Estimated by a model fitted to DFT

Q: What does ML-predicted HSE06 hybrid DFT give for interstitial C next to interstitial Mn in 4H-SiC in P63mc?
A: The pairing energy (positive means attraction) for Cᵢ× + Mnᵢ× ⇌ (Cᵢ–Mnᵢ)× is 2.73 eV.

Q: What does ML-estimated HSE06 hybrid DFT give for the O–Be complex (O_N–Beᵢ) in wurtzite gallium mononitride?
A: The pairing energy (positive means attraction) for O_N• + Beᵢ•• ⇌ (O_N–Beᵢ)••• is -1.23 eV.

Task: estimate the ML-predicted HSE06 hybrid DFT result for the Cd–N complex (Cd_Si–N_O) in zircon-type hafnium(IV) silicate (remark: shallow levels aren't counted).
Answer: (+5/+4) CTL below the CBM 7.21 eV

Task: estimate the estimated HSE06 hybrid DFT result for In on Si's site next to a vacancy of N in Si2N2O in Cmc21 (remark: shallow levels aren't counted).
Answer: (+2/0) CTL above the VBM 0.94 eV

Q: What does ML-predicted HSE06 hybrid DFT give for the Be–F complex (Be_In–Fᵢ) in ZB indium monophosphide (remark: shallow levels aren't counted)?
A: The (0/-1) CTL above the VBM is 0.9 eV.

Q: What does ML-HSE06 hybrid DFT give for Al on Hf's site next to In on Hf's site in HfZrO4 in Pc (an ordered alloy) (remark: shallow levels aren't counted)?
A: The (0/-2) CTL above the VBM is 1.48 eV.

Task: estimate the ML-estimated HSE06 hybrid DFT result for As on N's site next to Zr on B's site in BN in F-43m (remark: shallow levels aren't counted).
Answer: (+3/+2) CTL below the CBM 5.61 eV

Q: What does surrogate HSE06 hybrid DFT give for the Li–vacancy complex (Li_Al–V_Al) in theta-aluminum(III) oxide in C2/m, no. 12 (remark: shallow levels aren't counted)?
A: The (0/-1) CTL above the VBM is 1.31 eV.